Surrogate-model predictions

tungstenite (tungsten(IV) sulfide) (space group P6_3/mmc, hexagonal), cadmium-nitrogen pair (Cd_{W}–N_{S})
functional: ML-estimated hybrid DFT (HSE06)
complex binding energy (positive means attraction) for Cd_{W}× + N_{S}× ⇌ (Cd_{W}–N_{S})×: 0.42 eV

beta-carborundum, vacancy-fluorine pair (V_{Si}–F_{i})
functional: ML-hybrid DFT (HSE06)
complex binding energy (positive means attraction) for V_{Si}′ + F_{i}• ⇌ (V_{Si}–F_{i})×: 4.09 eV